formula & functional & remark & electron injection barrier [eV] \\
\hline
TaC(100)–1L SnS2 interface & ML-r2SCAN+rVV10 with HSE06 band edges & this method failed a lab check & 0.1 \\